Properties predicted by machine learning for real and hypothetical materials (not simulated directly):

formula; symmetry; system; theory; remark; result
Ti3P; I-4; (110)-oriented surface; ML-r2SCAN; -; γ_surf 2.04 J/m2
amorphous Sc2O3-Ta2O5 (molar ratio 85:15); -; -; ML-r2SCAN+rVV10; a learned potential made the glass; Young's modulus 135 GPa
Ag(001) on Mo-terminated Mo3Si(110) (A15 structure); -; -; ML-r2SCAN+rVV10; this method failed a lab check; W_sep 2.76 J/m2
CsErCrCl6; C2; -; ML-r2SCAN+U+rVV10; -; electron band mass 16.3 mₑ
Eu6Gd2As2O15; P4bm; -; ML-r2SCAN; -; elastic shear modulus 51 GPa
Ti3Au–Si(001) interface, with interfacial Ir; -; -; ML-r2SCAN; -; interface energy E_int -0.22 J/m2
YTa3S6; R32; -; ML-HSE06; -; formation energy per atom -1.56 eV/atom
ThCl4; I41/amd; La on Th's site; ML-DD-RSH-CAM; further charges may be stable; ε(0/-) − Ev 1.65 eV
TiV2Au; Ama2; -; ML-r2SCAN; -; elastic shear modulus 79 GPa
Pd8RuAu3; P-1; -; ML-r2SCAN; -; predicted bandgap energy 0.00 eV
interface of β-Al1.25In0.5Ga0.25O3 with β-AlGa0.75In0.25O3 on β-Ga2O3(001); -; -; an ML model of a dielectric-dependent hybrid + spin-orbit coupling; this method failed a lab check; band offset VBM(first layer) − VBM(second layer) 0.03 eV
Sc2SiSe; C222; -; ML-r2SCAN; -; average linear thermal expansivity at room temperature 11.1 10⁻⁶/K
ThPd2Ir3; P6/mmm; -; ML-r2SCAN, from the Fermi surface; -; ⟨ωp⟩ 4.92 eV
SrAgLaTe2Se; P-1; -; ML-r2SCAN+rVV10; -; electron band mass 0.63 mₑ
La6GaO3Si2; C2/m; -; ML-r2SCAN+rVV10; -; K0 75 GPa
amorphous La2O3-Ga2O3-P2O5 (molar ratio 54:37:9); -; -; ML-r2SCAN with HSE06's shift; "a learned potential made the glass; this method failed a lab check"; predicted optical band gap (Tauc) 5.05 eV